ML estimates for possibly hypothetical materials (not simulated directly)

Ba0.5Pb0.5SnO3/SrTiO3 on SrTiO3(001) / an ML model of a dielectric-dependent hybrid + spin-orbit coupling (remark: this method failed a lab check) / conduction band lineup (SrTiO3 measured from Ba0.5Pb0.5SnO3) 0.28 eV
KNbO3–CaHfxSn1−xO3 (x = 0.25) heterointerface (substrate: SrTiO3(001)) / an ML model of a dielectric-dependent hybrid + spin-orbit coupling (remark: this method failed a lab check) / conduction band lineup (CaHf0.25Sn0.75O3 measured from KNbO3) 2.32 eV
LaGaO3–AgTaO3 heterointerface (substrate: KNbO3(001)) / an ML model of a dielectric-dependent hybrid + spin-orbit coupling (remark: this method failed a lab check) / conduction band lineup (AgTaO3 measured from LaGaO3) -1.63 eV
β-AlxIn1−xGaO3 (x = 0.5)–β-(AlxGa1−x)2O3 (x = 0.25) heterointerface (substrate: β-In0.25Ga1.75O3(010)) / an ML model of a dielectric-dependent hybrid + spin-orbit coupling (remark: this method failed a lab check) / conduction band lineup (β-Al0.5Ga1.5O3 measured from β-Al0.5In0.5GaO3) 0.48 eV
CaSnO3–SrxCa1−xSnO3 (x = 0.5) heterointerface (substrate: CaHf0.75Ge0.25O3(001)) / an ML model of a dielectric-dependent hybrid + spin-orbit coupling (remark: this method failed a lab check) / conduction band lineup (Sr0.5Ca0.5SnO3 measured from CaSnO3) -0.19 eV
PbHfxTi1−xO3 (x = 0.25)–SrSnO3 heterointerface (substrate: SrHf0.5Sn0.5O3(001)) / an ML model of a dielectric-dependent hybrid + spin-orbit coupling (remark: this method failed a lab check) / conduction band lineup (SrSnO3 measured from PbHf0.25Ti0.75O3) 0.14 eV
Ba0.5Sr0.5Sn0.25Ge0.75O3–KTaxNb1−xO3 (x = 0.25) heterointerface (substrate: NdScO3(001)) / an ML model of a dielectric-dependent hybrid + spin-orbit coupling (remark: this method failed a lab check) / conduction band lineup (KTa0.25Nb0.75O3 measured from Ba0.5Sr0.5Sn0.25Ge0.75O3) 0.82 eV
LaAl0.25Sc0.75O3/CaZrO3 on SrTiO3(001) / an ML model of a dielectric-dependent hybrid + spin-orbit coupling (remark: this method failed a lab check) / conduction band lineup (CaZrO3 measured from LaAl0.25Sc0.75O3) -0.65 eV
β-Al0.5In0.5GaO3/β-AlIn0.5Ga0.5O3 on β-Ga2O3(010) / an ML model of a dielectric-dependent hybrid + spin-orbit coupling (remark: this method failed a lab check) / conduction band lineup (β-AlIn0.5Ga0.5O3 measured from β-Al0.5In0.5GaO3) 0.15 eV
β-AlxIn1−xGaO3 (x = 0.5)–β-AlInxGa1−xO3 (x = 0.25) heterointerface (substrate: β-Ga2O3(010)) / an ML model of a dielectric-dependent hybrid + spin-orbit coupling (remark: this method failed a lab check) / conduction band lineup (β-AlIn0.25Ga0.75O3 measured from β-Al0.5In0.5GaO3) 0.75 eV
β-(AlxGa1−x)2O3 (x = 0.625)–β-AlxIn1−xGaO3 (x = 0.5) heterointerface (substrate: β-Al0.75In0.25GaO3(−201)) / an ML model of a dielectric-dependent hybrid + spin-orbit coupling (remark: this method failed a lab check) / conduction band lineup (β-Al0.5In0.5GaO3 measured from β-Al1.25Ga0.75O3) -0.90 eV
β-AlGaO3/β-AlIn0.25Ga0.75O3 on β-Al0.25Ga1.75O3(010) / an ML model of a dielectric-dependent hybrid + spin-orbit coupling (remark: this method failed a lab check) / conduction band lineup (β-AlIn0.25Ga0.75O3 measured from β-AlGaO3) -0.50 eV
SrZrO3–BiAlxY1−xO3 (x = 0.5) heterointerface (substrate: SrZrO3(001)) / an ML model of a dielectric-dependent hybrid + spin-orbit coupling (remark: this method failed a lab check) / conduction band lineup (BiAl0.5Y0.5O3 measured from SrZrO3) -1.56 eV
PbZrxTi1−xO3 (x = 0.75)–Sr0.5Pb0.5Hf0.75Ti0.25O3 heterointerface (substrate: PbTiO3(001)) / an ML model of a dielectric-dependent hybrid + spin-orbit coupling (remark: this method failed a lab check) / conduction band lineup (Sr0.5Pb0.5Hf0.75Ti0.25O3 measured from PbZr0.75Ti0.25O3) 0.30 eV
BaxSr1−xTiO3 (x = 0.5)–SrZrO3 heterointerface (substrate: LaGaO3(001)) / an ML model of a dielectric-dependent hybrid + spin-orbit coupling (remark: this method failed a lab check) / conduction band lineup (SrZrO3 measured from Ba0.5Sr0.5TiO3) 1.82 eV
β-(AlxGa1−x)2O3 (x = 0.75)–β-AlGaO3 heterointerface (substrate: β-Al0.75In0.5Ga0.75O3(−201)) / an ML model of a dielectric-dependent hybrid + spin-orbit coupling (remark: this method failed a lab check) / conduction band lineup (β-AlGaO3 measured from β-Al1.5Ga0.5O3) -0.35 eV
SrZrxSn1−xO3 (x = 0.75)–PbHfO3 heterointerface (substrate: KTaO3(001)) / an ML model of a dielectric-dependent hybrid + spin-orbit coupling (remark: this method failed a lab check) / conduction band lineup (PbHfO3 measured from SrZr0.75Sn0.25O3) -2.04 eV
β-(InxGa1−x)2O3 (x = 0.125)–β-Al1.25In0.5Ga0.25O3 heterointerface (substrate: β-Al0.5In0.25Ga1.25O3(010)) / an ML model of a dielectric-dependent hybrid + spin-orbit coupling (remark: this method failed a lab check) / conduction band lineup (β-Al1.25In0.5Ga0.25O3 measured from β-In0.25Ga1.75O3) 0.64 eV
BaxCa1−xSnO3 (x = 0.5)–SrHfxSn1−xO3 (x = 0.5) heterointerface (substrate: LaAl0.25Sc0.75O3(001)) / an ML model of a dielectric-dependent hybrid + spin-orbit coupling (remark: this method failed a lab check) / conduction band lineup (SrHf0.5Sn0.5O3 measured from Ba0.5Ca0.5SnO3) 2.80 eV
AgTaO3–PbZrxSn1−xO3 (x = 0.75) heterointerface (substrate: PbHfO3(001)) / an ML model of a dielectric-dependent hybrid + spin-orbit coupling (remark: this method failed a lab check) / conduction band lineup (PbZr0.75Sn0.25O3 measured from AgTaO3) 0.42 eV
YScO3–KxNa1−xTaO3 (x = 0.5) heterointerface (substrate: PbTiO3(001)) / an ML model of a dielectric-dependent hybrid + spin-orbit coupling (remark: this method failed a lab check) / conduction band lineup (K0.5Na0.5TaO3 measured from YScO3) -2.91 eV
CaZrxTi1−xO3 (x = 0.75)–SrHfO3 heterointerface (substrate: Ba0.5Ca0.5HfO3(001)) / an ML model of a dielectric-dependent hybrid + spin-orbit coupling (remark: this method failed a lab check) / conduction band lineup (SrHfO3 measured from CaZr0.75Ti0.25O3) 1.38 eV
BaZr0.5Ti0.5O3/LaAl0.75Y0.25O3 on CaTiO3(001) / an ML model of a dielectric-dependent hybrid + spin-orbit coupling (remark: this method failed a lab check) / conduction band lineup (LaAl0.75Y0.25O3 measured from BaZr0.5Ti0.5O3) 2.23 eV
β-Al0.25In0.5Ga1.25O3–β-(AlxGa1−x)2O3 (x = 0.125) heterointerface (substrate: β-Al0.75Ga1.25O3(−201)) / an ML model of a dielectric-dependent hybrid + spin-orbit coupling (remark: this method failed a lab check) / conduction band lineup (β-Al0.25Ga1.75O3 measured from β-Al0.25In0.5Ga1.25O3) 0.32 eV